Estimated by a model fitted to DFT

{"formula": "Fm-3m Ag(110) on P-4m2 InGaAs2(112) [zincblende (110)]", "xc": "ML-predicted r2SCAN+rVV10", "remark": "this method failed a lab check: work of separation", "work of separation [J/m2]": 1.2}
{"formula": "Fe2P-type palladium silicide (11-21)/orthorhombic bismuth niobate (010) junction", "xc": "ML-predicted r2SCAN+rVV10", "remark": "this method failed a lab check: work of separation", "work of separation [J/m2]": 0.92}
{"formula": "B1 holmium monosulfide (100)/hexagonal niobium diboride (10-11) junction", "xc": "ML-predicted r2SCAN+rVV10", "work of separation [J/m2]": 1.67}
{"formula": "monoclinic zinc metasilicate (110)/monoclinic titanium trisulfide (001) junction", "xc": "ML-predicted r2SCAN+rVV10", "work of separation [J/m2]": 0.27}
{"formula": "tetragonal InGaP2(100) [zincblende (110)]/silica(100) (P4_12_12) junction", "xc": "ML-predicted r2SCAN+rVV10", "work of separation [J/m2]": 1.66}
{"formula": "orthorhombic YGe3(010)/monoclinic zirconium triselenide (101) junction", "xc": "ML-predicted r2SCAN+rVV10", "remark": "this method failed a lab check: work of separation", "work of separation [J/m2]": 2.87}
{"formula": "Fm-3m Ni(111) on Fm-3m Pt(100)", "xc": "ML-predicted r2SCAN+rVV10", "work of separation [J/m2]": 4.42}
{"formula": "hexagonal hafnium(0001)/rhombohedral silver indium oxide (01-12) junction", "xc": "ML-predicted r2SCAN+rVV10", "remark": "this method failed a lab check: work of separation", "work of separation [J/m2]": 4.34}
{"formula": "chalcopyrite silver gallium telluride (110)/orthorhombic iron diselenide (010) junction", "xc": "ML-predicted r2SCAN+rVV10", "work of separation [J/m2]": 0.4}
{"formula": "cubic LaRh2(110)/cubic ZrMo2(110) junction", "xc": "ML-predicted r2SCAN+rVV10", "work of separation [J/m2]": 4.92}
{"formula": "tetragonal Ba2ZrO4(110)/cubic K2Pt(110) junction", "xc": "ML-predicted r2SCAN+rVV10", "work of separation [J/m2]": 0.73}
{"formula": "α-SrTa2O6(100)/double perovskite tricalcium tungstate (010) junction", "xc": "ML-predicted r2SCAN+rVV10", "work of separation [J/m2]": 2.46}
{"formula": "Fm-3m Ag(111) on P-4m2 InGaSb2(100) [zincblende (110)]", "xc": "ML-predicted r2SCAN+rVV10", "remark": "this method failed a lab check: work of separation", "work of separation [J/m2]": 1.15}
{"formula": "orthorhombic platinum silicide (100)/orthorhombic bismuth niobate (010) junction", "xc": "ML-predicted r2SCAN+rVV10", "remark": "this method failed a lab check: work of separation", "work of separation [J/m2]": 1.63}
{"formula": "R-3c TeO3(0001) on P63/mmc Na3As(0001)", "xc": "ML-predicted r2SCAN+rVV10", "work of separation [J/m2]": 2.82}
{"formula": "gallium(010) in contact with lanthanum indate (010)", "xc": "ML-predicted r2SCAN+rVV10", "remark": "this method failed a lab check: a work of adhesion's change between two substrates", "work of separation [J/m2]": 2.53}